These calculated values have been blurred a little, so none is exact.

The approximate HSE value of the transition level below conduction band (+5/+3) for the C_O–Zn_Ga pair in beta-gallium oxide (remark: the host may rearrange around C_O–Zn_Ga(+5); C_O–Zn_Ga(+5) may not be converged) is about 2.4 eV.
Q: What is the approximate HSE transition level below conduction band (-5/-6) for the Ti_Hf–V_Hf pair in hafnium oxide (Pca2₁) (remark: Ti_Hf–v_Hf(-5) may not be converged; Ti_Hf–v_Hf(-6) may not be converged; Ti_Hf–v_Hf can rearrange into a lower defect)? A: 0.65 eV.
Applied to As on B's site next to As on B's site in cubic BAs (F-43m), approximate HSE gives the transition level below conduction band (+1/0) as 0.80 eV.
Estimated transition level below conduction band (+2/+1) for the C_Si–O_C pair in 4H-silicon carbide (approximate HSE): 2.0 eV.
Modelling the Hf_In–V_Zn pair in IGZO (P2/m, an ordered alloy) (remark: the host may rearrange around Hf_In–v_Zn(+1)) with approximate HSE, one finds that the transition level below conduction band (+1/-1) is 2.42 eV.
With the approximate HSE functional, the transition level below conduction band (+5/+3) for the S_O–Hᵢ pair in m-hafnium oxide (remark: S_O–H_i(+5) may not be converged; a level of S_O–H_i may be missing) works out to about 4.88 eV.
With exchange and correlation described by approximate HSE, the transition level below conduction band (+2/0) for B on Si's site next to a vacancy of N in β-Si3N4 (P63/m) is 4.9 eV.
Within approximate HSE, the transition level below conduction band (-1/-2) for the Be_B–C_N pair in c-boron nitride comes to about 2.6 eV.
Property: transition level below conduction band (+2/+1); system: the N_O–V_O pair in rhombohedral perovskite lanthanum aluminate; approximate HSE value: about 3.76 eV.
Method: approximate HSE; property: transition level below conduction band (0/-1); structure: F on O's site next to a vacancy of La in rhombohedral LaAlO3 (R-3c); value: about 4.6 eV.
